# Surrogate-model predictions for possibly hypothetical materials (not simulated directly)

ML-DD-RSH-CAM predicts that a tantalum-on-aluminum antisite defect in monoclinic aluminum tantalum oxide (AlTaO4) (C2/m, monoclinic) (remark: further charges may be stable) has a donor ionization energy (+/0) of 1.46 eV.